These calculated values have been blurred a little, so none is exact.

We consider P-31m CdAs2O6(10-10) on Fm-3m Tl2PtCl6(100), for which the approximate r2SCAN+rVV10 with HSE06 band edges barrier height for electrons going from Tl2PtCl6 to CdAs2O6 is -2.7 eV.
The approximate HSE06 hybrid DFT dopant segregation energy (interface minus Ge bulk) for the Ge/Si0.25Ge0.75(001) heterojunction with an interfacial Ge or Si atom replaced by N (1.59×10¹⁴ atoms/cm²) (remark: another sort of site lies lower; the alloy is an ordered stand-in) is about -0.2 eV.
Approximate HSE06 hybrid DFT predicts the metastable charge-state transition level (0/-) referenced to the VBM for S on O's site next to interstitial N in monoclinic HfO2 (P21/c) (remark: S_O–N_i(0) can rearrange into a lower defect; S_O–N_i(-1) can rearrange into a lower defect; S_O–N_i can rearrange into a lower defect; a level of S_O–N_i may be missing) to be about 3.12 eV.
The ideal work of separation for P6/mmm YSi2(10-11)/Pnma SrTa2O6(100) (remark: this method failed a lab check: work of separation), according to approximate r2SCAN+rVV10, is 0.71 J/m².
[approximate HSE06 hybrid DFT] The charge-state transition level (-/2-) referenced to the VBM for a defect pair of a substitutional Al dopant and the vacancy in diamond (carbon) is about 3.0 eV.
The approximate r2SCAN with HSE06 band edges number for the E_F − E_v at the interface of the CoSi2–H-terminated diamond(111) interface (remark: this method failed its lab check) is 1.06 eV.
The ideal work of separation obtained with approximate r2SCAN+rVV10 for C2/m NbSb2(20-1) on Pna21 BeSiN2(100) (remark: this method failed a lab check: work of separation) is about 1.33 J/m².
Result for substitutional P on Si site 4 (1 Ni and 4 Si neighbors) in layer 1 of the a-Ni0.50Si0.50/Si interface (sample 3), approximate r2SCAN (Ansatz, on VASP's structure) level, segregation energy relative to the bulk: about -0.65 eV.
For reference, the approximate r2SCAN meta-GGA site energy inside GaAs with respect to that inside Ge for the fluorine interstitial defect at the interface formed by GaAs on the (001) face of germanium (1.55×10¹⁴ atoms/cm²) is -0.3 eV.
The approximate HSE06 hybrid DFT number for the barrier to long-range migration in three dimensions of interstitial Ti diffusion in gallium phosphide (F-43m, no. 216, zinc-blende, charge state +1, unpaired electrons: 3) is 2.07 eV.
Method: approximate HSE06+SOC; property: change in electron Schottky barrier height; structure: P for Ge in the film (site 6, with 7 Ti, 1 Ge and 1 Si as neighbours) at a contact of amorphous Ti0.50(Si,Ge)0.50 on Si0.5Ge0.5, sample 4; value: about -0.05 eV.
We consider the hydrogen interstitial defect at the interface formed by Si0.5Ge0.5 on the (110) face of silicon (1.19×10¹⁴ atoms/cm²) (remark: the alloy is an ordered stand-in), for which the approximate r2SCAN meta-GGA E(solute at interface) − E(solute in bulk Si0.5Ge0.5) is -0.02 eV.
Property: migration barrier in the (0 0 1) plane; system: diffusion of O-site F via O vacancies in lanthanum oxide (P-3m1, no. 164, hexagonal, charge state +3) (remark: The guest and the vacancy have formal charges of one sign, so they may repel, and be kept together only by the definition); approximate HSE06 hybrid DFT value: 0.26 eV.
With exchange and correlation described by approximate HSE06 hybrid DFT, the binding energy of the complex for neutral defects (positive = bound) for O on As's site next to a vacancy of Al in zinc-blende AlAs (F-43m) (remark: v_Al can rearrange into a lower defect) is about 3.2 eV.
In this work, the migration barrier in the (0 0 1) plane for diffusion of La-site Ti via La vacancies in lanthanum oxide (P-3m1, no. 164, hexagonal, charge state -2) at the approximate r2SCAN meta-GGA level is 1.89 eV.
